ML-DD-RSH-CAM predicts that Au on the Cd site (Au_Cd) in MgCd2Se2S in Cmc2_1 (remark: further charges may be stable) has a (+/0) donor level above the valence band of 0.84 eV.
ML-HSE06 hybrid DFT gives Cr on Hg's site in La3HgAlS7 in P63 (remark: further charges may be stable) a (+/0) donor level above the valence band of 1.30 eV.
ML-r2SCAN+rVV10 with HSE06 band edges gives interstitial In in Cs4TaIn5P8 in I222 (remark: further charges may be stable) a (+/0) donor level above the valence band of 1.62 eV.
ML-HSE06 hybrid DFT gives an Ag self-interstitial (Ag_i) in AgSiP in R3m (remark: further charges may be stable) a (+/0) donor level above the valence band of 1.16 eV.
ML-DD-RSH-CAM gives a vacant O site (Va_O) in CuMg30SnO32 in P4/mmm (remark: further charges may be stable) a (+/0) donor level above the valence band of 2.36 eV.
ML-HSE06 hybrid DFT predicts that Bi on the Pb site (Bi_Pb) in palmierite (K2Pb(SO4)2) (remark: further charges may be stable) has a (+/0) donor level above the valence band of 4.21 eV.
ML-r2SCAN with HSE06 band edges predicts that S on the O site (S_O) in laurionite-type Pb(OH)I (remark: further charges may be stable) has a (+/0) donor level above the valence band of 0.60 eV.
ML-HSE06 hybrid DFT gives Zr on the La site (Zr_La) in t-LaNbO4 (remark: further charges may be stable) a (+/0) donor level above the valence band of 4.68 eV.
ML-DD-RSH-CAM gives N vacancy in C3H8AgN5O2 in P21 (remark: further charges may be stable) a (+/0) donor level above the valence band of 3.01 eV.
ML-DD-RSH-CAM gives S on N's site in Ba3NF3 in P21/m (remark: further charges may be stable) a (+/0) donor level above the valence band of 3.04 eV.
ML-r2SCAN with HSE06 band edges predicts that V on Cu's site in CuAl3P2Se2 in P-4m2 (remark: further charges may be stable) has a (+/0) donor level above the valence band of 1.58 eV.
ML-HSE06 hybrid DFT predicts that a H interstitial defect (H_i) in Sr2Si in Pnma (remark: further charges may be stable) has a (+/0) donor level above the valence band of 0.60 eV.